NbPdGe(201) slab (space group Pnma) by ML-DFT-r2SCAN → WF 4.4 eV
Rh4Pt5Zn(101) slab (space group P4/mmm) by ML-DFT (LDA) → WF 5.4 eV